amorphous TeO₂–B₂O₃–ZrO₂ (78 mol% TeO₂, 9.9 mol% B₂O₃, 12.1 mol% ZrO₂) by ML-r2SCAN+rVV10 (remark: a learned potential made the glass) -> ΔEf -1.57 eV atom⁻¹
MgGa₂SiN₄ (I4̄2m), O_{N} defect, under the most favorable growth conditions for the defect by ML-r2SCAN with HSE06 band edges (remark: further charges may be stable) -> defect formation energy at mid-gap 0.65 eV
BaCa₂Si₃O₉ (P1̄), Ag_{Si} defect, under the most favorable growth conditions for the defect by ML-r2SCAN with HSE06 band edges (remark: further charges may be stable) -> defect formation energy at mid-gap 2.37 eV
amorphous In₂O₃–SnO₂–SiO₂–Y₂O₃ (43.1 mol% In₂O₃, 42.3 mol% SnO₂, 11.7 mol% SiO₂, 2.9 mol% Y₂O₃) by ML-r2SCAN with HSE06's shift (remark: a learned potential made the glass; this method failed a lab check) -> predicted band gap energy by the Tauc method 2.41 eV
Hf₃Lu on a-ZrO₂, with 7 O/nm² at the interface by ML-DFT (r2SCAN) (remark: a learned potential made the glass; this method failed a lab check) -> eWF 3.51 eV
Hf2Pt2Au (P4/mbm), (210) surface by ML-DFT (r2SCAN) -> work function Φ 4.20 eV
Rh(111) deposited on MgGa₂O₄(001) by ML-r2SCAN+rVV10 with HSE06 band edges -> n-type barrier height 1.90 eV
Hf3Ga on amorphous ZrO2 with 7 O/nm² between them by ML-DFT (r2SCAN) (remark: a learned potential made the glass) -> ideal work of separation with unrelaxed surfaces 3.69 J/m2